ML-DFT (r2SCAN) predicts that HfNi in contact with a-HfO2 (remark: a learned potential made the glass; this method failed a lab check) has an effective metal work function of 3.6 eV.